Values estimated by a neural network (not simulated directly)

Calculations on bismuth aluminum sulfide (Bi3AlS6) [Cmc2_1] with ML-r2SCAN and r2SCAN+rVV10 yield an ε_ionic of 61.
With ML-r2SCAN, we obtain for Li2InZrO2S2 [C2] an ε_ionic of 16.0.
With ML-r2SCAN, we obtain for Ba3(YO3)2 [R-3c] an ε_ionic of 18.1.
Calculations on silver scandium telluride (AgScTe2) [I-42d] with ML-r2SCAN and r2SCAN+rVV10 yield an ε_ionic of 2.35.
With ML-r2SCAN, we obtain for RaGaGeH [P3m1] an ε_ionic of 5.9.
Calculations on O4SiZn2 [Imma] with ML-r2SCAN yield an ε_ionic of 8.4.
With ML-r2SCAN, we obtain for Li4Ag3SrF12 [Im-3] an ε_ionic of 6.4.
Calculations on F2HfO6P2 [P-3m1] with ML-r2SCAN and r2SCAN+rVV10 yield an ε_ionic of 3.88.
With ML-r2SCAN, we obtain for lithium aluminum iron oxide (Li4Al3Fe9O20) [C2/c] an ε_ionic of 11.3.
With ML-r2SCAN and r2SCAN+rVV10, we obtain for OS2Sb2 [P-1] an ε_ionic of 18.8.
With ML-r2SCAN+U and HSE06, we obtain for palladium oxide (PdO2) [C2/m] an ε_ionic of 3.14.
Calculations on calcium magnesium mercury fluoride (Ca4Mg7Hg2F26) [I4/mmm] with ML-r2SCAN yield an ε_ionic of 5.5.